Values estimated by a neural network

At the ML-r2SCAN+rVV10 level, monolayer antimonene on Co(10-10) shows a work of separation without relaxation of 2.33 J m⁻².
At the ML-r2SCAN with HSE06 band edges level, a CoSi₂ contact on diamond(111) (remark: this method failed a lab check) shows an n-type SBH of 4.51 eV.
At the ML-DFT (r2SCAN) level, amorphous Ni53Si29Nb18 (remark: a learned potential made the glass; the modulus is about 15% above a fully relaxed glass's) shows an E of 159 GPa.
At the ML-DFT (r2SCAN) level, a (010) slab of Al3 C1 Si5 Sm1 Y3 (space group No. 63) shows a work function φ of 4.26 eV.